Approximate values from a learned model for materials that may not exist (not calculations).

Within ML-r2SCAN+rVV10, In2TeSe4 (I4/m, no. 87) is found to have an electron effective mass in the ab plane of 0.239 m0. Be2TeO (P-4m2, no. 115) was studied in ML-DFT-r2SCAN, where its electron effective mass in the ab plane equals 0.38 m0. Within ML-DFT-r2SCAN, Ac5TlS8 (P63mc, no. 186) is found to have an electron effective mass in the ab plane of 1.32 m0. Within ML-r2SCAN+rVV10, Hf2TlRbCl8 (R-3, no. 148) is found to have an electron effective mass in the ab plane of 5.0 m0. Sr3CdO4 (P4/mmm) was studied in ML-DFT-r2SCAN, where its electron effective mass in the ab plane equals 0.32 m0. Ta2CdBa3S9 (P-3m1, no. 164) was studied in ML-DFT-r2SCAN, where its electron effective mass in the ab plane equals 0.33 m0. Ba4Si2Pt3PbO15 (P-3m1, no. 164) was studied in ML-DFT-r2SCAN, where its electron effective mass in the ab plane equals 1.64 m0. PuYKCl6 (P-31c, no. 163) was studied in ML-r2SCAN+U+rVV10, where its electron effective mass in the ab plane equals 10.0 m0. Within ML-r2SCAN+rVV10, ZnHgCl2 (R3m, no. 160) is found to have an electron effective mass in the ab plane of 0.35 m0. InSi2Sb (I-42d, no. 122) was studied in ML-r2SCAN+rVV10, where its electron effective mass in the ab plane equals 0.218 m0. Within ML-r2SCAN+rVV10, TlNaCl4 (I-4, no. 82) is found to have an electron effective mass in the ab plane of 0.84 m0. Within ML-r2SCAN+rVV10, Cs2KInCl6 (P-3m1) is found to have an electron effective mass in the ab plane of 0.65 m0. MgCl2 (I41/acd, no. 142) was studied in ML-DFT-r2SCAN, where its electron effective mass in the ab plane equals 0.38 m0. Within ML-DFT-r2SCAN, CaMgO4 (R-3, no. 148) is found to have an electron effective mass in the ab plane of 3.3 m0. Within ML-DFT-r2SCAN, In3PdFr3O8 (R-3m, no. 166) is found to have an electron effective mass in the ab plane of 0.83 m0. La2KC6O6N6Cl (P63/m, no. 176) was studied in ML-DFT-r2SCAN, where its electron effective mass in the ab plane equals 17.9 m0. Within ML-DFT-r2SCAN, USrO2N (I4/mcm, no. 140) is found to have an electron effective mass in the ab plane of 1.80 m0. Within ML-r2SCAN+rVV10, NaCsB2Br8 (R-3) is found to have an electron effective mass in the ab plane of 1.33 m0. Within ML-r2SCAN+U, WTl2F6 (P-3m1, no. 164) is found to have an electron effective mass in the ab plane of 12.3 m0. Li3SrIrN3 (R-3) was studied in ML-DFT-r2SCAN, where its electron effective mass in the ab plane equals 2.81 m0. Within ML-DFT-r2SCAN, ZnBa2O2Cl2 (I4/mmm, no. 139) is found to have an electron effective mass in the ab plane of 0.38 m0. Within ML-DFT-r2SCAN, SrIn6H2Si3B6O26 (P6mm) is found to have an electron effective mass in the ab plane of 0.43 m0. Within ML-r2SCAN+rVV10, IrNaRb2Br6 (P-3m1, no. 164) is found to have an electron effective mass in the ab plane of 0.83 m0. AlCo2KI8 (R-3, no. 148) was studied in ML-r2SCAN+U+rVV10, where its electron effective mass in the ab plane equals 12.5 m0. Within ML-r2SCAN+U+rVV10, Rb2WOBr5 (I4mm) is found to have an electron effective mass in the ab plane of 3.0 m0. ThSrH6 (R-3m) was studied in ML-DFT-r2SCAN, where its electron effective mass in the ab plane equals 0.73 m0. KMn2Hg2F7 (R32) was studied in ML-DFT-r2SCAN, where its electron effective mass in the ab plane equals 0.52 m0. Ca2ZnO4 (I41/a, no. 88) was studied in ML-r2SCAN+U, where its electron effective mass in the ab plane equals 1.29 m0. K4BeAs2 (R-3m) was studied in ML-r2SCAN+rVV10, where its electron effective mass in the ab plane equals 0.285 m0. Within ML-r2SCAN+rVV10, PbK2I4 (I4/mmm, no. 139) is found to have an electron effective mass in the ab plane of 0.188 m0. Bi2KRbCs4 (P-6m2, no. 187) was studied in ML-r2SCAN+rVV10, where its electron effective mass in the ab plane equals 0.175 m0. Within ML-DFT-r2SCAN, Be2LiK2H7 (P-421m, no. 113) is found to have an electron effective mass in the ab plane of 0.92 m0.